Estimates, from a fitted model

ML-estimated incompressibility [GPa]
Zn$_{0.73}$Be$_{0.27}$Te | 54
ZrFe$_{2}$O$_{4}$ (Fd-3m, cubic) | 146
SBe12 | 117
GaSmS$_{3}$ (Pnma, orthorhombic) | 75
Y$_{3}$GeAs$_{3}$S$_{13}$ | 41.0
VN$_{2}$ | 294
Pd$_{6}$Mo$_{3}$Cs$_{3}$Se$_{13}$ | 19.5
NiBa$_{2}$Te$_{4}$O$_{10}$Br$_{2}$ | 36.2
Al$_{2}$MgSe$_{4}$ | 44.3
Ca$_{2}$Si$_{5}$Os$_{3}$ | 147
TiSb$_{2}$O$_{7}$ | 141
Be4Ge2H2O9 | 78
CoYBrO$_{2}$ | 58
Li$_{3}$Sr$_{0.9}$Ca$_{0.1}$MnN$_{3}$ | 75
K2.1Rb0.9Ni2O4 | 45.1
Cu$_{3}$CoF$_{8}$ | 75
Si3Sb4 | 41.5
Y$_{0.992}$Nd$_{0.008}$As$_{0.994}$P$_{0.006}$O$_{4}$ | 142
Ba$_{0.1}$IrO$_{3}$Sr$_{0.9}$ | 175
Fe$_{3}$In | 111
Re$_{2}$N$_{0.9}$Cs$_{0.1}$ | 305
Ni$_{20}$Co$_{3}$Nb$_{4}$ | 213
MgH | 43.4
RbAlSiTe$_{4}$ | 16.3